Estimated by a model fitted to DFT

Within ML-estimated r2SCAN+rVV10, CoSn2 (110) deposited on Sr (10-10) is found to have a work of separation of 1.8 J/m².
NbO (100) deposited on ScGe (111) was studied in ML-estimated r2SCAN+rVV10, where its work of separation equals 3 J/m².
TiSe2 (0001) deposited on Cu3Al (100) was studied in ML-estimated r2SCAN+rVV10, where its work of separation equals 1 J/m².
Within ML-estimated r2SCAN+rVV10, MoC (10-10) deposited on fcc Co (100) is found to have a work of separation of 5.4 J/m².
MnAl (001) deposited on Sb2S3 (101) was studied in ML-estimated r2SCAN+rVV10 (remark: this method failed a lab check: work of separation), where its work of separation equals 2.3 J/m².
Within ML-estimated r2SCAN+rVV10, TaN (11-20) [P-62m] deposited on Ti2C (110) is found to have a work of separation of 4.4 J/m².
K2S3 (100) deposited on KAgO (110) was studied in ML-estimated r2SCAN+rVV10, where its work of separation equals 0.3 J/m².
TaB2 (10-11) deposited on K2S (110) was studied in ML-estimated r2SCAN+rVV10 (remark: this method failed a lab check: work of separation), where its work of separation equals 0.8 J/m².